Estimated by a model fitted to DFT

Calculations on a Mg₃Sb₂ (0001)/YCuS₂ (001) stack with ML-r²SCAN+rVV10 yield a work of interfacial separation of 0.7 J/m^2.